Estimates, from a fitted model

For each compound: ML-estimated Debye temperature [kelvins]; ML-estimated thermal conductivity [W/(cm K)]; ML-estimated shear modulus G [GPa]; ML-estimated fusion temperature [K]; ML-estimated highest optical phonon frequency [cm⁻¹]
Sb1.98Al0.02CuPt is 220 0.210 34.5 1000 214
TaPd2B2 is 352 0.210 95 1900 731
Ce3Si2 is 228 0.0142 30.0 1600 292
Pd0.88Sn0.4S0.6Te0.12 is 194 0.066 23.7 1000 334
Nb4Au3Te16 is 171 0.0227 21.6 1200 230
CuS2Br is 215 0.0200 13.2 590 400
La2Ag0.28Ni0.72O4 is 361 0.0191 59 2000 688
SmAgGe is 306 0.0199 53 1700 201
BaCa2TbSb3 is 219 0.0105 25.5 1700 208
Ta7Fe3Ga8 is 354 0.0415 97 1700 325
Dy4Ni11.05In19.95 is 273 0.270 47.3 1300 240
YbMg2Pt2 is 205 0.411 29.2 1500 282
HfMgBi is 206 0.090 34.7 1500 240
TiGePd2 is 232 0.075 33.8 1600 220
Nd3Sn4P4 is 272 0.145 36.4 1500 284
Nb0.1Mo0.9Te2 (R3m) is 201 0.076 27.1 1400 291
La3VFe2 (P4mm) is 177 0.0245 16.4 980 237
ErCuSn is 310 0.089 53 1600 190
Ir0.61Co0.39 is 398 0.70 158 2000 222
Ta3Sn7 is 239 0.063 49.5 1400 208
Rh3Mn is 428 0.478 117 2000 239
Ga4Ge (I4/mmm) is 253 0.377 24.3 380 211
SrIr1.88Rh0.12 is 213 0.115 55 1800 218
YbV6Al6 is 491 0.065 76 1700 413
La15Ir2Te15 is 190 0.0218 25.7 2000 157
CaZn0.4Mg1.6Sb2 is 273 0.0201 26.9 1300 260
LaB3Pt is 428 0.251 95 2200 880
TiB1.9109O0.0591 is 1189 0.91 255 3400 901
CuP2Se4 (Fd-3m) is 172 0.0178 10.3 650 438
CsTmMgTe3 is 148 0.0081 12.4 1400 217
SrPdBi2 is 175 0.129 21.8 1200 148
Sr2ZnAs2 is 272 0.0152 29.1 1500 211